At the ML-r2SCAN level, Heusler SnNi<sub>2</sub>Li shows an interband ε2 (0.75 eV) of 7.0.